# Values estimated by a neural network (not simulated directly)

| crystal | functional | remark | result |
|---|---|---|---|
| AlN(0001)–PdSn interface | ML-r²SCAN | - | interface energy 2.18 J/m² |
| amorphous tantalum lutetium oxide (Lu/(Ta+Lu) = 0.03) | ML-r2SCAN with HSE06's shift | a learned potential made the glass; this method failed a lab check | predicted Tauc gap 4.67 eV |